Machine-learning estimates, not calculations

{"compound": "polar orthorhombic hafnium dioxide", "space_group": "Pca2₁, no. 29", "system": "complex formed by an interstitial vanadium atom and an interstitial Ni atom", "method": "ML-estimated DFT-HSE06", "remark": "shallow levels aren't counted", "transition level ε(-3/-4) measured from the VBM [eV]": 5.82}
{"compound": "theta-aluminium oxide", "system": "N(O)-Cl(O)", "method": "ML-predicted DFT-HSE06", "pairing energy for Cl(O)[+1] + N(O)[-1] → (Cl(O)-N(O))[0] (positive = bound) [eV]": 0.74}